# Learned estimates of DFT results for possibly hypothetical materials

[ML-DFT-r2SCAN] AlGeO3 (Fm-3m): average linear thermal expansivity at room temperature = 3.3 ×10⁻⁶ K⁻¹
[ML-r²SCAN+D3] melt-quenched amorphous Ge39As12Te30Se19 (remark: a learned potential made the glass): estimated electronic band gap ignoring tail states = 1.10 eV